Estimates, from a fitted model

ML-estimated static dielectric constant:
K9Tb3V6CoO25 | 10.1
Ga4Sn3 | 39.0
Ce2Er2O7 | 21.1
Sr5V4O15 | 10.3
SrGa0.75Fe0.25O2.5 | 12.8
Na5Si4PO13 | 6.0
CaMg2P2 | 13.2
Ba3Cr2Ge3O12 | 10.0
LiAlCr4O8 | 10.3
LaCrO2.65N0.35 | 25.0
PbSn0.68Ti0.32O3 | 404
BaCaO2 | 24.7
RbFeSe2O6 | 10.2
CdCo0.92Al0.1568Fe0.0032Si1.92O6 | 8.3
GaCd3P3 | 17.1
Ba2Ge2HgO7 [P-421m, No. 113] | 10.0
MgFe4H4O8 | 15.1
ErH5CSO7 | 6.4
YTa0.15Bi0.85O3 | 40.2
Sr4DyB3O10 | 10.6
CsNa4NbO5 | 10.5
Ba3MgSi2O8 | 13.3
Na2LiPdICl4 | 6.4
NbTiAlO6 [P42/mnm, No. 136] | 34.7